Within an ML model of a dielectric-dependent hybrid + spin-orbit coupling, SrSnO3/NaTaO3 on LaInO3(001) (remark: this method failed a lab check) is found to have a valence band offset ΔEv (positive if lower in NaTaO₃) of -0.5 eV. Within ML-r²SCAN with HSE06 band edges, Sn-site Fe (Fe_{Sn}) in SnTe₃O₈ (space group Ia3̄) (in the growth environment that most promotes this defect) (remark: further charges may be stable) is found to have an E_form (EF at midgap) of 0.3 eV. Within ML-r2SCAN meta-GGA, a (001)-oriented surface of Zr₆Sc₃TaNb₂C₁₂ (space group P2/m) is found to have a surface formation energy of 1.6 J/m2. Within ML-r2SCAN meta-GGA, Mn₂Ir₃Cu (space group P3̄1m) is found to have a Drude plasma energy ħΩ_p of 3.5 eV. P63/mmc Zr(0001) on F-43m CdSe(110) was studied in ML-r²SCAN+rVV10 (remark: this method failed a lab check), where its work of separation (WoS) equals 2.2 J/m2. Within ML-r²SCAN+U, ScGeSbO₆ (space group P3̄1c) is found to have an electron band mass of 0.8 m0. amorphous Pt44Sb41Y15 oxynitride with 36% N was studied in ML-r2SCAN meta-GGA (remark: a learned potential made the glass), where its estimated band gap including tail states equals 2.0 eV. A (110)-oriented surface of Ca₂HfNi₄As₁₀ (space group Immm) was studied in ML-RPBE, where its N adsorption energy (RPBE) equals 0.7 eV. Mg₂HgSe₃ (space group Cmc2₁) was studied in ML-r2SCAN meta-GGA, where its estimated energy gap equals 1.8 eV. Within an ML model of a learned potential, amorphous As₂₀Ga₆Si₅Te₆₉ is found to have a mass density (ρ) of 5.3 g/cc. Within ML-r2SCAN meta-GGA, Zn3Hf on amorphous ZrO2 with 2 O/nm² between them (remark: a learned potential made the glass) is found to have an unrelaxed W_sep of 3.1 J/m2. A neutral vacant Se site (Vac_{Se}) in Ag₁₈Bi₅WSe₁₈ (space group P1) (μ_Se at the Se-rich limit) was studied in ML-r²SCAN+rVV10, where its E_form equals 1.7 eV.